Surrogate-model predictions

Zr (0001)/ScB2 (10−11) was studied in ML-predicted r2SCAN+rVV10 (remark: this method has passed no lab check, and failed one on pairs that react), where its interfacial work of separation equals 3.6 J/m2.

P-6m2 TaN(10-11) on Fm-3m ThO2(111) was studied in ML-predicted r2SCAN+rVV10 (remark: this method failed a lab check: work of separation), where its interfacial work of separation equals 1.96 J/m2.